## rhombohedral SrNa4As2(10-11) surface in R-3m, #166
ML-r2SCAN+rVV10 results
surface energy: 0.50 J/m2

## monoclinic TiBiS2(011) surface in P2/c, #13
ML-r2SCAN results
surface energy: 0.38 J/m2

## monoclinic In2Ba7S6F8(100) surface in C2/m, #12
ML-r2SCAN results
surface energy: 0.47 J/m2

## Mo4AlC2N in Cc, (11-1) surface
ML-r2SCAN results
surface energy: 2.25 J/m2

## monoclinic OsRb2Br4F2(20-1) surface in C2/m, #12
ML-r2SCAN+rVV10 results
surface energy: 0.17 J/m2

## rhombohedral PbMg3Y4(11-20) surface in R-3m, #166
ML-r2SCAN+rVV10 results
surface energy: 1.11 J/m2

## monoclinic Pd16Pb16Hf31Ca(001) surface in Cm, #8
ML-r2SCAN results
surface energy: 0.89 J/m2

## Sc2HfTiAs4 in P2/m, (001) surface
ML-r2SCAN results
surface energy: 1.17 J/m2